# A fitted model's guesses for known or invented materials

Compound & Functional & Free energy of segregation to grain boundaries [eV] \\
\hline
Ru(V) alloy at 900 K & ML-r2SCAN meta-GGA & -0.2 \\
Cu(S) alloy at 400 K & ML-r2SCAN meta-GGA & -1.0 \\
Rh(Mo) alloy at 650 K & ML-r2SCAN meta-GGA & -0.2 \\
Ru(Br) alloy at 550 K & ML-r2SCAN meta-GGA & -1.6 \\
Pd(K) alloy at 600 K & ML-r2SCAN meta-GGA & -1.0 \\
Au(H) alloy at 550 K & ML-r2SCAN meta-GGA & -0.1 \\
Rh(Ga) alloy at 600 K & ML-r2SCAN meta-GGA & -0.3 \\
Rh(Bi) alloy at 900 K & ML-r2SCAN meta-GGA & -0.9 \\
Pt(Be) alloy at 850 K & ML-r2SCAN meta-GGA & -0.4 \\
Ti(Au) alloy at 500 K & ML-r2SCAN meta-GGA & -0.3 \\
Ag(Zr) alloy at 600 K & ML-r2SCAN meta-GGA & -0.1 \\
Ti solute in hcp Co at 550 K & ML-r2SCAN meta-GGA & -0.3 \\
Mo(H) alloy at 500 K & ML-r2SCAN meta-GGA & -0.9 \\
Pd(Ga) alloy at 600 K & ML-r2SCAN meta-GGA & -0.3 \\
Ag(Ga) alloy at 800 K & ML-r2SCAN meta-GGA & -0.2 \\
Ru(Co) alloy at 850 K & ML-r2SCAN meta-GGA & -0.3 \\